Estimates, from a fitted model

For each compound: ML-estimated lattice parameter a [ångströms]; ML-estimated compression modulus [GPa]; ML-estimated coefficient of linear thermal expansion [10⁻⁶/K]
F4̄3m KInCr₄O₈ 8.82 170 8.3
P6₃/mmc Ce₃SnC₂ 4.677 72 9.9
I4/mmm TiNi₂Si₂ 3.643 180 10.8
I4/mmm SrFe₂As₀.₇₂P₁.₂₈ 3.883 74 13.2
Fm3̄m Rb₃Re₃S₄I₄ 11.83 15 30.6
P213 Mn3CuGe 5.274 100 15.4
I4/mcm BaEu2CuO5 6.153 110 11.7
P4₂nm Zn(TbH₄)₂ 5.580 68 15.0
P6₃/mmc ErZnGa 4.462 80 14.0
P3̄m1 EuFeNi₂H₈ 5.109 61 17.1
P4/mmm KMg₄P₃ 4.279 38 18.3
Fm3̄m LuH₁.₃O₀.₇ 4.830 110 11.9
P6̄2m Mn₂.₇TiB₂Ir₀.₃ 6.87 210 9.5
F4̄3m Ca₃CuInZn 8.80 41 20.0
I-43m Y3Ir5O12 10.39 200 6.3
P-3m1 YZn2As2 4.120 68 12.9